compound  theory  valence offset (film less substrate) [eV]
F-43m InAs(100) on I-4 InPS4(100)  ML-r2SCAN+rVV10 with HSE06 band edges  1.53
film of SrSb2O6(11-20) on Li2ZrF6(10-10)  ML-r2SCAN+rVV10 with HSE06 band edges  2.28
P-4m2 AlGaAs2(112) [zincblende (110)] on Imma MgB7(001)  ML-r2SCAN+rVV10 with HSE06 band edges  0.42
film of BiOF(001) on SrSi6N8(100)  ML-r2SCAN+rVV10 with HSE06 band edges  -1.61
P63mc InN(11-20) on I4/mmm K2HgO2(001)  ML-r2SCAN+rVV10 with HSE06 band edges  1.64
film of AlTaO4(010) on WSe2(0001)  ML-r2SCAN+rVV10 with HSE06 band edges  -2.36
R-3m B6P(01-12) on I-42d CuInSe2(101)  ML-r2SCAN+rVV10 with HSE06 band edges  -1.01
film of LaGaO3(001) on GeAsSe(001)  ML-r2SCAN+rVV10 with HSE06 band edges  -1.02
film of ZnO(10-10) on NaBiO3(0001)  ML-r2SCAN+rVV10 with HSE06 band edges  1.79
film of Cu2CdSnS4(001) on BaTiF6(10-10)  ML-r2SCAN+rVV10 with HSE06 band edges  5.30
Cmc21 BaMgF4(010) on Fd-3m Ge(100)  ML-r2SCAN+rVV10 with HSE06 band edges  -6.28
film of AgGaTe2(101) on Ga2Te5(100)  ML-r2SCAN+rVV10 with HSE06 band edges  0.63